Properties predicted by machine learning for materials that may not exist.

Within ML-HSE06, Pb₂Pa₂O₇ in Fd3̄m is found to have a R (below Eg) of 0.150.
Na₃InO₄ in Fmm2 was studied in ML-r2SCAN+U and HSE06, where its R (below Eg) equals 0.0680.